# Estimates from a network trained on simulations for possibly hypothetical materials (not simulated directly)

Crystal & Symmetry & Case & Method & Remark & Result \\
\hline
ZrErF$_7$ & P2$_1$/c & - & ML-HSE06 & 4f levels left out & estimated band gap with spin-orbit coupling 8.54 eV \\
a-GeSiTeSe (atomic ratio Ge:Si:Te:Se = 21:24:27:28) & - & - & ML-r2SCAN+rVV10 & a learned potential made the glass & mean coordination 2.9 \\
amorphous Si32Ag31Se37 & - & - & ML-r2SCAN+rVV10 & a learned potential made the glass & mean coordination 4.6 \\
NiTl2O2F4 & P42/mnm & - & ML-r2SCAN+rVV10 & - & net moment 0.000 μB/atom \\
InMg$_2$Sc & Cmcm & - & ML-r2SCAN & - & resistivity times mean free path along best axis 17.0 ×10⁻¹⁶ Ω m² \\
Ga$_2$O$_5$Pd & C2/c & - & ML-r2SCAN+U & - & vibrational free energy (50 K) 73.4 meV/atom \\
La$_2$O$_7$W$_2$ & I4$_1$/a & - & ML-r2SCAN+U & - & gap slope with pressure -8 meV/GPa \\
F$_4$KSn & I4/mcm & - & ML-r2SCAN & - & hole mass (along c) 3.9 m_e \\
Ba2VAsO6 & P63mc & - & ML-r2SCAN & - & log moment slope with log volume 0.21 \\
AgPRb$_2$ & Cmcm & absolute temperature 300 K & ML-r2SCAN+rVV10 & - & lattice thermal conductivity in 100 nm grains 1.04 W/(m K) \\
RbTaH2Cl8 & P-1 & - & ML-r2SCAN + SOC & - & conduction spin splitting coefficient α 0.0000 eV Å \\
AlTa$_3$ & Cmcm & - & ML-r2SCAN & - & elastic constant (C66) 81.0 GPa \\